The (110) surface of YIr2Ge [No. 225] was studied in ML-r²SCAN, where its work function φ equals 3.54 eV.
The (0001) surface of Au3Re [No. 194] was studied in ML-r²SCAN, where its work function φ equals 5.04 eV.
The (010) surface of La3Sc2C4 [C2/m] was studied in ML-r²SCAN, where its work function φ equals 2.64 eV.
The (01-3) surface of BaV8O16 [P-1] was studied in ML-r²SCAN, where its work function φ equals 4.49 eV.